# Approximate values from a learned model for real and hypothetical materials

| Formula | Space group | Case | Functional | Ionisation energy [eV] |
|---|---|---|---|---|
| SrC4O4·3H2O | P-1 | (010) surface, from the bulk band edges | ML-HSE06 | 7.02 |